| Compound | Symmetry | Case | Functional | Remark | Result |
|---|---|---|---|---|---|
| Ge | Fm-3m | dilute Ba solute | ML-r2SCAN meta-GGA | - | solution enthalpy referenced to the pure solute element 1.90 eV |
| lanthanum tantalate | P2_1/c, No. 14 | point defect La_Ta | ML-r2SCAN with HSE06 band edges | further charges may be stable | (0/-) thermodynamic transition level above the valence band edge 1.16 eV |
| a-Se0.32Ge0.26Ga0.25Te0.17 | - | - | ML-r2SCAN meta-GGA | a learned potential made the glass | static dielectric constant ε_0 17.7 |
| wurtzite boron antimonide | - | - | ML-HSE06, on the structure from r2SCAN+rVV10 | - | HSE06 electronic dielectric constant 10.4 |
| MnCd3 | I4/mmm, No. 139 | (112) surface | ML-r2SCAN meta-GGA | - | work function Φ 4.11 eV |
| Si3N4 | P31c | N vacancy, in the growth that favours it most | ML-r2SCAN with HSE06 band edges | further charges may be stable | ΔH_f (E_F = E_VBM + E_g/2) 3.50 eV |
| Ga2Hg10S13 | C2/m, No. 12 | - | ML-r2SCAN, quasi-harmonic to first order | - | r²SCAN orientation-averaged coefficient of linear thermal expansion at 300 K 9.2 10⁻⁶/K |
| 2L-TiBr2 | - | - | ML-r2SCAN+rVV10 | this method failed a lab check | W_sep 0.201 J m-2 |
| a-Se0.39Sb0.25Ge0.22Te0.14 | - | - | ML-r2SCAN+rVV10 | a learned potential made the glass | formation energy relative to the pure elements -0.09 eV per atom |
| 2L-CrI3 | - | - | ML-r2SCAN+rVV10 | this method failed a lab check | W_sep 0.212 J m-2 |
| LaMn2O4 | P21/m | - | ML-r2SCAN+U and HSE06 | - | ε(0) 17.9 |
| amorphous Li81Ge14Hf5 oxide | - | - | ML-r2SCAN+rVV10 | a learned potential made the glass | density ρ 3.46 g/cm³ |
| BFeN2 | P-4m2, No. 115 | - | ML-DFT (PBEsol) | - | formation energy from the elements -0.47 eV per atom |
| ordered Sn0.5Si0.5As | P2/m, No. 10 | point defect As_i, under the most favorable growth conditions for the defect | ML-r2SCAN with HSE06 band edges | further charges may be stable | ΔH_f (E_F = E_VBM + E_g/2) 1.71 eV |
| P6_3mc BeO(11-20) on top of P6_3/mmc ScAl3C3(10-10) | - | - | ML-r2SCAN+rVV10 with HSE06 band edges | - | E_v(BeO) - E_v(ScAl3C3) -4.91 eV |
| chalcopyrite MgSnP2 | - | (110) surface | an ML model of the study of adsorption in HSE06 (starting from r2SCAN's structures) | - | adsorption energy E_ads of H2O calculated with the HSE06 hybrid functional -1.04 eV |
| In | Fm-3m | dilute Sb solute | ML-r2SCAN meta-GGA | - | solution enthalpy referenced to the pure solute element 0.37 eV |
| La2TcO5 | Pnma, No. 62 | T = 300 K | ML-r2SCAN meta-GGA | - | k_L (no isotope scattering) 3.5 W/m·K |
| a-Hf0.65Si0.18Al0.17O1.92 | - | - | ML-r2SCAN+rVV10 | a learned potential made the glass | modulus of elasticity in tension 133 GPa |
| F-43m ZnTe(111)A on top of Fd-3m La2Hf2O7(110) | - | - | ML-r2SCAN+rVV10 with HSE06 band edges | - | E_v(ZnTe) - E_v(La2Hf2O7) 2.99 eV |
| Y3Fe4 | I-4m2 | - | ML-r2SCAN meta-GGA | - | modulus of elasticity in shear 26.0 GPa |
| MnSnF6 | C2/m | - | ML-r2SCAN meta-GGA | - | effective mass (holes) 5.8 m_0 |
| Na4CdSi2Se6 | C2 | - | ML-r2SCAN meta-GGA | without LO-TO splitting | ω_max(Γ) 507 cm⁻¹ |
| ZrGa2 on AlSb(001) | - | - | ML-r2SCAN meta-GGA | - | interfacial energy γ 0.90 J m-2 |